Estimated by a model fitted to DFT

## diamond cubic Si (Fd-3m), O on Si's site next to S on Si's site
ML-predicted HSE06 results
binding energy of the complex for (O(Si)–S(Si))^{••} from O(Si)^{•} + S(Si)^{•} (positive = bound): 2.55 eV

## monoclinic hafnium oxide, As(O)–Cu(Hf) center
ML-estimated HSE06 results
binding energy of the complex for neutral defects (positive = bound): 5.29 eV

## 3C-SiC (F-43m), Al on Si's site next to interstitial Li
ML-estimated HSE06 results
binding energy of the complex for neutral defects (positive = bound): 2.64 eV

## β-gallium oxide, Nb(Ga)–O(i) center
surrogate HSE06 results
binding energy of the complex for EF at the CBM (positive = bound): 1.19 eV

## monoclinic ZrO2 (P21/c), Fe on Zr's site next to Sr on Zr's site
ML-HSE06 results
binding energy of the complex for (Fe(Zr)–Sr(Zr))^{×} from Fe(Zr)^{×} + Sr(Zr)^{×} (positive = bound): 0.94 eV

## wurtzite gallium nitride (No. 186), C(Ga)–Fe(i) center
ML-estimated HSE06 results
binding energy of the complex for (C(Ga)–Fe(i))^{•} from C(Ga)^{•} + Fe(i)^{×} (positive = bound): 1.49 eV